# Output of a DFT surrogate (not calculations)

NbIn3H2F12 [Fm-3m] | ML-r2SCAN | formation enthalpy -2.62 eV per atom
Sr<sub>3</sub>Si<sub>9</sub>B<sub>36</sub>C [R3m] | ML-r2SCAN | formation enthalpy -0.24 eV per atom